compound & symmetry & theory & remark & top zone-centre optical mode [cm⁻¹] \\
\hline
KLiCeO3 & C2/c & ML-HSEsol & without LO-TO splitting & 652 \\
Na2Ba3O4 & R-3m, no. 166 & ML-r²SCANh & without LO-TO splitting & 423 \\
Mg3Ga3NbCe2O14 & P321 & ML-r²SCANh & without LO-TO splitting & 785 \\
Ba4Co2S4I5 & I4/m, no. 87 & ML-r²SCAN+rVV10 & without LO-TO splitting & 399 \\
Al6S3(AsS4)4 & C2, no. 5 & ML-r²SCAN & without LO-TO splitting & 516 \\
NdTbScBiO6 & P2_1, no. 4 & ML-HSE & without LO-TO splitting & 658 \\
SrSnSi3O9 & P-6c2, no. 188 & ML-r²SCAN & without LO-TO splitting & 1131 \\
Sr3CaNb2O9 & P-3m1 & ML-r²SCAN & without LO-TO splitting & 852 \\
LiPbNpO5 & I-42d, no. 122 & ML-r²SCAN & without LO-TO splitting & 731 \\
Ba2PtAl & P1, no. 1 & ML-r²SCAN & without LO-TO splitting & 290 \\
Sc11Ga20VO48 & F222 & ML-r²SCAN & without LO-TO splitting & 749 \\
TmOF & Pnma, no. 62 & ML-r²SCAN & without LO-TO splitting & 592 \\
HgZn2Se3 & P4_2/mnm, no. 136 & ML-r²SCAN & without LO-TO splitting & 228 \\
Hf2O3S & P-3m1, no. 164 & ML-r²SCAN+rVV10 & without LO-TO splitting & 693 \\
EuIn2As2PbO10 & P63 & ML-r²SCANh & without LO-TO splitting & 851 \\
InCu4Pd2SeS5 & C2/c, no. 15 & ML-r²SCAN & without LO-TO splitting & 354 \\
Lu4Al2As2S5O7 & P2_1/c, no. 14 & ML-r²SCAN & without LO-TO splitting & 889 \\
pyrochlore Gd2Sn2O7 & - & ML-r²SCAN & without LO-TO splitting & 731 \\
Na4GdBI2O12 & I-42m & ML-r²SCAN0 & without LO-TO splitting & 1050 \\
La2CuNiO5 & Fdd2, no. 43 & ML-r²SCAN+U & without LO-TO splitting & 640 \\
K2CuTiO4 & P-1, no. 2 & ML-r²SCAN+U & without LO-TO splitting & 792 \\
RbCa23Ti3TaO32 & Fmm2, no. 42 & ML-r²SCAN0 & without LO-TO splitting & 706 \\
Zr6Co23 & Fm-3m & ML-r²SCAN & without LO-TO splitting & 331 \\
Sr4ScTa2TlO12 & C2, no. 5 & ML-r²SCAN & without LO-TO splitting & 825 \\
HfZr2Ge4Bi15Sb8 & Pmm2, no. 25 & ML-r²SCAN & without LO-TO splitting & 201 \\
TeSeO4 & Ima2 & ML-HSE & without LO-TO splitting & 872 \\
Sr2Mg(BO3)2 & R-3m, no. 166 & ML-r²SCAN & without LO-TO splitting & 1256 \\
Ti2O3F2 & Immm, no. 71 & ML-r²SCAN & without LO-TO splitting & 839 \\
LiYSiO4 & Pnma, no. 62 & ML-r²SCAN & without LO-TO splitting & 1026 \\
Te3Ni2Si3 & Cmcm, no. 63 & ML-r²SCAN & without LO-TO splitting & 418 \\
Rb2Sm3BrF16 & P1, no. 1 & ML-r²SCAN & without LO-TO splitting & 539 \\
In5O7 & Cm & ML-PBEsol+U & without LO-TO splitting & 600 \\